* Sr2HfO4 [#138], substitutional N on the O site (N_O): an ML model of the study of a defect (r²SCAN, against HSE06's band edges) (remark: further charges may be stable) defect formation enthalpy at mid-gap EF under the growth conditions most favourable to the defect 1.27 eV
* InAlSb2 [#122], substitutional Mg on the Al site (Mg_Al), optimal growth conditions for forming the defect: ML-r²SCAN+rVV10 with HSE06 band edges (remark: further charges may be stable) formation energy for EF in the middle of the band gap 0.14 eV
* Ca2Bi2Se5 [P-3m1], interstitial H, in the growth that favours it most: ML-r²SCAN+rVV10 with HSE06 band edges (remark: further charges may be stable) formation energy for EF in the middle of the band gap 1.38 eV
* TbErAg2Se4 [#35], substitutional F on the Se site (F_Se), optimal growth conditions for forming the defect: ML-r²SCAN with HSE06 band edges (remark: further charges may be stable) formation energy for EF in the middle of the band gap 1.94 eV
* α-magnesium sesquicarbide, substitutional P on the C site (P_C), optimal growth conditions for forming the defect: ML-r²SCAN with HSE06 band edges (remark: further charges may be stable) formation energy for EF in the middle of the band gap 2.62 eV
* monoclinic strontium metaniobate, substitutional La on the Sr site (La_Sr), optimal growth conditions for forming the defect: ML-r²SCAN with HSE06 band edges (remark: further charges may be stable) formation energy for EF in the middle of the band gap -1.82 eV
* SnGe2Si [#122], H interstitial defect (H_i): an ML model of the study of a defect (r²SCAN, against HSE06's band edges) (remark: further charges may be stable) defect formation enthalpy at mid-gap EF under the growth conditions most favourable to the defect 1.88 eV
* Na3Tm2InSe6 [C2/m], Fe on Tm's site, in the growth that favours it most: ML-r²SCAN+rVV10 with HSE06 band edges (remark: further charges may be stable) formation energy for EF in the middle of the band gap 0.58 eV
* barium fluoride (BaF2) [#225], substitutional O on the F site (O_F), optimal growth conditions for forming the defect: ML-r²SCAN with HSE06 band edges (remark: further charges may be stable) formation energy for EF in the middle of the band gap 1.26 eV
* LaV3O9 [#11], substitutional C on the O site (C_O): an ML model of the study of a defect (r²SCAN, against HSE06's band edges) (remark: further charges may be stable) defect formation enthalpy at mid-gap EF under the growth conditions most favourable to the defect 5.02 eV
* LiTiRhGe [#216], H interstitial defect (H_i): an ML model of the study of a defect (r²SCAN, against HSE06's band edges) (remark: further charges may be stable) defect formation enthalpy at mid-gap EF under the growth conditions most favourable to the defect 1.90 eV
* BaWO4 [C2/m], O vacancy: an ML model of the study of a defect (r²SCAN, against HSE06's band edges) (remark: further charges may be stable) defect formation enthalpy at mid-gap EF under the growth conditions most favourable to the defect 1.24 eV
* SrAu2S4 [#88], substitutional Al on the Au site (Al_Au), optimal growth conditions for forming the defect: ML-r²SCAN+rVV10 with HSE06 band edges (remark: further charges may be stable) formation energy for EF in the middle of the band gap 0.39 eV
* AlGeP [#156], substitutional Bi on the P site (Bi_P), optimal growth conditions for forming the defect: ML-r²SCAN with HSE06 band edges (remark: further charges may be stable) formation energy for EF in the middle of the band gap 0.87 eV
* KLi3GeO4 [#2], substitutional Ni on the Ge site (Ni_Ge), optimal growth conditions for forming the defect: ML-r²SCAN with HSE06 band edges (remark: further charges may be stable) formation energy for EF in the middle of the band gap 0.70 eV
* LiGe2N3 [Cmc21], Li vacancy, in the growth that favours it most: ML-r²SCAN with HSE06 band edges (remark: further charges may be stable) formation energy for EF in the middle of the band gap 2.00 eV